Machine-learning estimates, not calculations

When interstitial Be with the H_i defect as its nearest neighbour in rock-salt MgO is calculated with estimated HSE06 (remark: shallow levels aren't counted), the +1/-1 charge-state transition energy above the VBM is 6.3 eV.
When a nearest-neighbor pair of an extra, interstitial Be atom and a P atom occupying a Ga site in β-Ga2O3 is calculated with ML-estimated HSE06 (remark: shallow levels aren't counted), the transition level above valence band (+2/0) is 3.98 eV.